## Si2PdIr in No. 38
ML-r²SCAN results
spin-orbit-corrected cohesive energy E_coh: 5.53 eV/atom

## CsRbAgP in No. 11, at 300 kelvin
ML-r²SCAN+rVV10 results
frequency at 90% cumulative lattice thermal conductivity: 83 cm^-1

## amorphous yttrium oxynitride (YO1.128N0.248)
ML-r²SCAN+rVV10 results
remark: a learned potential made the glass
mean coordination of the cations: 5.67

## Ti2Cu2Ir2ZnGa in No. 115
ML-r²SCAN results
longitudinal sound velocity: 4.74 km s⁻¹